* ZnS$_{1-x}$Te$_{x}$ (x = 0.9375)–GaSb heterointerface, (001) orientation, at the in-plane lattice constant of GaSb: ML-HSE06 + SOC (remark: this method failed a lab check) conduction band offset (second layer relative to the first layer) -0.51 eV
* GaAs$_{1-x}$P$_{x}$ (x = 0.5)–In$_{x}$Ga$_{1-x}$As (x = 0.125) heterointerface, (001) orientation, at the in-plane lattice constant of In$_{0.4375}$Ga$_{0.5625}$As: ML-HSE06 + SOC (remark: this method failed a lab check) conduction band offset (second layer relative to the first layer) -0.36 eV
* Al$_{x}$Ga$_{1-x}$As (x = 0.375)–GaAs$_{1-x}$P$_{x}$ (x = 0.4375) heterointerface, (001) orientation, at the in-plane lattice constant of GaAs: ML-HSE06 + SOC (remark: this method failed a lab check) conduction band offset (second layer relative to the first layer) -0.05 eV
* In0.125Ga0.875As0.8125P0.1875/In0.8125Al0.1875P on GaAs(001): ML-HSE06 + SOC (remark: this method failed a lab check) conduction band offset (second layer relative to the first layer) 0.15 eV
* In$_{x}$Ga$_{1-x}$P (x = 0.9375)–InAs$_{1-x}$P$_{x}$ (x = 0.8125) heterointerface, (110) orientation, at the in-plane lattice constant of InAs$_{0.75}$P$_{0.25}$: ML-HSE06 + SOC (remark: this method failed a lab check) conduction band offset (second layer relative to the first layer) -0.01 eV
* GaSb–In$_{0.25}$Al$_{0.75}$As$_{0.1875}$Sb$_{0.8125}$ heterointerface, (001) orientation, at the in-plane lattice constant of GaSb: ML-HSE06 + SOC (remark: this method failed a lab check) conduction band offset (second layer relative to the first layer) 0.44 eV
* In$_{0.125}$Al$_{0.1875}$Ga$_{0.6875}$Sb–In$_{x}$Ga$_{1-x}$Sb (x = 0.25) heterointerface, (110) orientation, at the in-plane lattice constant of GaSb: ML-HSE06 + SOC (remark: this method failed a lab check) conduction band offset (second layer relative to the first layer) -0.20 eV
* AlAs$_{1-x}$Sb$_{x}$ (x = 0.875)–GaAs heterointerface, (001) orientation, at the in-plane lattice constant of GaAs: ML-HSE06 + SOC (remark: this method failed a lab check) conduction band offset (second layer relative to the first layer) 0.03 eV
* In$_{0.25}$Ga$_{0.75}$As$_{0.3125}$Sb$_{0.6875}$–AlSb heterointerface, (001) orientation, at the in-plane lattice constant of GaSb: ML-HSE06 + SOC (remark: this method failed a lab check) conduction band offset (second layer relative to the first layer) 0.85 eV
* In$_{x}$Ga$_{1-x}$P (x = 0.25)–GaP heterointerface, (001) orientation, at the in-plane lattice constant of AlAs$_{0.875}$P$_{0.125}$: ML-HSE06 + SOC (remark: this method failed a lab check) conduction band offset (second layer relative to the first layer) -0.22 eV
* InAs–In$_{0.125}$Ga$_{0.875}$As$_{0.0625}$Sb$_{0.9375}$ heterointerface, (001) orientation, at the in-plane lattice constant of AlP$_{0.25}$Sb$_{0.75}$: ML-HSE06 + SOC (remark: this method failed a lab check) conduction band offset (second layer relative to the first layer) 0.84 eV
* Cd0.4375Mg0.5625S0.5Se0.5/Si0.8125Ge0.0625Sn0.125 on Si(001): ML-HSE06 + SOC (remark: this method failed a lab check) conduction band offset (second layer relative to the first layer) -0.03 eV
* In$_{0.1875}$Al$_{0.0625}$Ga$_{0.75}$As–Al$_{x}$Ga$_{1-x}$As (x = 0.4375) heterointerface, (001) orientation, at the in-plane lattice constant of GaAs: ML-HSE06 + SOC (remark: this method failed a lab check) conduction band offset (second layer relative to the first layer) 0.50 eV
* Al$_{x}$Ga$_{1-x}$As (x = 0.8125)–InAs$_{1-x}$Sb$_{x}$ (x = 0.25) heterointerface, (001) orientation, at the in-plane lattice constant of GaAs: ML-HSE06 + SOC (remark: this method failed a lab check) conduction band offset (second layer relative to the first layer) -0.78 eV
* In0.125Al0.875As0.6875P0.3125/In0.1875Al0.8125P on GaAs(001): ML-HSE06 + SOC (remark: this method failed a lab check) conduction band offset (second layer relative to the first layer) -0.22 eV
* In$_{x}$Ga$_{1-x}$Sb (x = 0.125)–In$_{0.125}$Al$_{0.875}$As$_{0.4375}$Sb$_{0.5625}$ heterointerface, (001) orientation, at the in-plane lattice constant of In$_{0.3125}$Ga$_{0.6875}$Sb: ML-HSE06 + SOC (remark: this method failed a lab check) conduction band offset (second layer relative to the first layer) 0.40 eV
* GaAs–Hg$_{0.375}$Zn$_{0.3125}$Mg$_{0.3125}$S$_{0.875}$Te$_{0.125}$ heterointerface, (001) orientation, at the in-plane lattice constant of InP: ML-HSE06 + SOC (remark: this method failed a lab check) conduction band offset (second layer relative to the first layer) -0.13 eV
* GaN/In0.0625Al0.9375N on Al0.3125Ga0.6875N(0001): ML-HSE06 + SOC (remark: this method failed a lab check) conduction band offset (second layer relative to the first layer) 0.99 eV
* Al0.3125Ga0.6875As0.4375P0.5625/Al0.4375Ga0.5625As0.5Sb0.5 on AlAs0.375Sb0.625(001): ML-HSE06 + SOC (remark: this method failed a lab check) conduction band offset (second layer relative to the first layer) 0.42 eV
* Ge–In$_{0.4375}$Ga$_{0.5625}$As$_{0.6875}$P$_{0.3125}$ heterointerface, (110) orientation, at the in-plane lattice constant of GaAs: ML-HSE06 + SOC (remark: this method failed a lab check) conduction band offset (second layer relative to the first layer) -0.07 eV
* In$_{x}$Ga$_{1-x}$P (x = 0.25)–In$_{0.375}$Al$_{0.125}$Ga$_{0.5}$As$_{0.5625}$P$_{0.4375}$ heterointerface, (001) orientation, at the in-plane lattice constant of GaAs: ML-HSE06 + SOC (remark: this method failed a lab check) conduction band offset (second layer relative to the first layer) -0.19 eV
* AlAs$_{1-x}$P$_{x}$ (x = 0.6875)–In$_{0.875}$Ga$_{0.125}$As$_{0.125}$P$_{0.875}$ heterointerface, (001) orientation, at the in-plane lattice constant of In$_{0.1875}$Al$_{0.8125}$P: ML-HSE06 + SOC (remark: this method failed a lab check) conduction band offset (second layer relative to the first layer) 0.02 eV
* In$_{x}$Al$_{1-x}$As (x = 0.5)–Al$_{0.75}$Ga$_{0.25}$As$_{0.75}$P$_{0.25}$ heterointerface, (001) orientation, at the in-plane lattice constant of In$_{0.1875}$Al$_{0.8125}$As: ML-HSE06 + SOC (remark: this method failed a lab check) conduction band offset (second layer relative to the first layer) 0.01 eV
* In$_{0.625}$Al$_{0.375}$As$_{0.5}$Sb$_{0.5}$–Hg$_{x}$Zn$_{1-x}$Te (x = 0.5) heterointerface, (001) orientation, at the in-plane lattice constant of GaSb: ML-HSE06 + SOC (remark: this method failed a lab check) conduction band offset (second layer relative to the first layer) -0.03 eV